Learned estimates of DFT results (not first-principles results):

## orthorhombic CuScSi₄Zr in Cmcm, (111) surface
ML-r2SCAN results
work function Φ: 4.22 eV

## Co–Ni–P glass (72 at.% Co, 14 at.% Ni and 14 at.% P)
ML-r2SCAN results
remark: a learned potential made the glass
volumetric mass density: 8.37 g/cm^3

## tetragonal GeV₅ in P4₂/mmc, (201) surface
ML-r2SCAN results
E_ads(O) from r2SCAN: -3.01 eV

## orthorhombic AlGd₃O₆ in Cmc2₁
ML-r2SCAN+rVV10 results
bulk modulus B: 151 GPa

## monoclinic gallium oxide (100) deposited on monoclinic vanadium pentoxide (001)
ML-r2SCAN+rVV10 results
remark: this method failed a lab check
work per unit area to separate the interface into two free surfaces: 0.30 J m-2

## TaHfBaOx glass (Ta:Hf:Ba = 68:20:12)
ML-r2SCAN+rVV10 results
remark: a learned potential made the glass
formation energy E_f: -3.22 eV per atom

## bilayer TiO
ML-r2SCAN+rVV10 results
remark: this method failed a lab check
energy per unit area required to separate the layers: 0.436 J m-2

## orthorhombic Si₄Te in Fdd2, (011) surface
ML-r2SCAN results
E_surf: 0.68 J m-2

## trigonal ditantalum nitride (101̄0) deposited on cubic strontium oxide (100)
ML-r2SCAN+rVV10 results
remark: this method failed a lab check
work per unit area to separate the interface into two free surfaces: 1.73 J m-2

## rhodium (111) deposited on lead tungstate (001)
ML-r2SCAN+rVV10 with HSE06 band edges results
Schottky barrier to the conduction band: 1.84 eV

## triclinic As₈B₄CsK₈Rb₃ in P1̄
ML-r2SCAN+rVV10 results
shear modulus G: 8.5 GPa

## tetragonal CdLi₂Se₄Sn in I4̄2m
ML-r2SCAN+rVV10 results
shear modulus G: 14.0 GPa

## Cs2SiAs2 in Ibam
ML-r2SCAN results
bulk modulus B: 18.3 GPa

## Al-Hf-Ga-O-N glass (cation ratio Al:Hf:Ga = 55:38:7, N/(N+O) = 0.5)
ML-r2SCAN with HSE06's shift results
remark: a learned potential made the glass; this method failed a lab check
estimated Tauc gap: 3.77 eV

## P-6m2 NbN(10-10) on P6/mmm SrPd5(10-10), fit 2
ML-r2SCAN+rVV10 results
remark: this method failed a lab check
work per unit area to separate the interface into two free surfaces: 2.30 J m-2

## trigonal NiPdSn₂ in P3̄m1, Pd_Sn + Sn_Pd antisite pair, charge: 0
ML-r2SCAN results
antisite pair formation energy (nearby sites): 2.07 eV